Surrogate-model predictions

Compound	Functional	Remark	Work of separation [J/m²]
orthorhombic ScGe (111) on top of tetragonal FePt (001)	ML-predicted r2SCAN+rVV10	-	3.86
tetragonal Ti3Ge (110) on top of fcc Ag (110)	ML-predicted r2SCAN+rVV10	-	2.3
orthorhombic RbO (001) on top of rhombohedral NdAlO3 (10-14)	ML-predicted r2SCAN+rVV10	-	0.28
hexagonal NbN (10-10) on top of trigonal BaSb2O6 (11-20)	ML-predicted r2SCAN+rVV10	this method failed a lab check: work of separation	1.8
cubic SrHg (111) on top of hexagonal C (0001)	ML-predicted r2SCAN+rVV10	-	0.63
orthorhombic PdSi (011) on top of fcc Au (111)	ML-predicted r2SCAN+rVV10	-	2.44
L12 CuAu3 (110) on top of cubic VN (100)	ML-predicted r2SCAN+rVV10	-	1.73
cubic HfC (100) on top of cubic YB6 (110)	ML-predicted r2SCAN+rVV10	-	2.64